These calculated values have been blurred a little, so none is exact

ferroelectric orthorhombic HfO2, Sc_Hf substitution paired with an Y_Hf substitution
functional: approximate HSE06
pair binding energy for a Fermi level at mid-gap: -0.2 eV

4H-silicon carbide, complex of a boron-for-silicon substitution and a vanadium-for-silicon substitution
functional: approximate HSE
transition level below conduction band (0/-1): 1.35 eV

monoclinic ZrO2, La_Zr-Sr_Zr pair
functional: approximate HSE06
remark: the host may rearrange around La_Zr–Sr_Zr(-1); the host may rearrange around Sr_Zr(0)
complex binding energy for total charge -1: 1.29 eV

alpha-Al2O3, nearest-neighbour configuration of Mg substituting for Al and a vacancy on the Al sublattice
functional: approximate HSE06
remark: Mg_Al–v_Al can rearrange into a lower defect; v_Al can rearrange into a lower defect
binding energy (positive if they attract) (Mg_Al(-1) + v_Al(-2) → Mg_Al–v_Al(-3)): 0.2 eV